TeN (P63/mmc) | ML-DFT-r2SCAN | real part of the dielectric constant at a wavelength of 633 nm: 0